Surrogate-model predictions

HfO2, N substituting O and migrating via a O vacancy in the +1 charge state, polar orthorhombic by ML-predicted HSE06 → long-range migration barrier 1.3 eV
α-quartz GeO2 [P3121], In_Ge-Sr_Ge pair by ML-predicted HSE06 → charge-conserving binding energy for In_Ge(0) + Sr_Ge(0) → In_Ge–Sr_Ge(0) 1.54 eV
tetragonal SrTiO3, tin atom occupying a titanium site beside substitutional manganese on the titanium sublattice by ML-predicted HSE06 → neutral binding energy -0.06 eV
β-Si3N4, Ba substituting for Si in the first coordination shell of the H_i defect by ML-HSE06 → binding energy (positive if they attract) (Ba_Si(0) + H_i(+1) → Ba_Si–H_i(+1)) 1.49 eV
wurtzite BeO [P63mc], Ga on Be's site next to interstitial Fe by ML-predicted HSE06 → binding energy (positive if they attract) (Fermi level at mid-gap) -0.26 eV
diamond (C), N_C-N_i pair by ML-predicted HSE06 (remark: shallow levels aren't counted) → +1/0 ionization level above the VBM 0.99 eV
Hf0.5Zr0.5O2 in hafnia's polar orthorhombic form, with Hf and Zr in alternate (001) planes, one O atom in an interstitial position and the Zr-on-Hf substitution on neighbouring sites by ML-predicted HSE06 → binding energy (positive if they attract) (Zr_Hf(0) + O_i(+2) → Zr_Hf–O_i(+2)) 0.14 eV
wurtzite GaN [P63mc], Li_i-Li_i complex by ML-HSE06 → charge-neutral pair binding energy -0.29 eV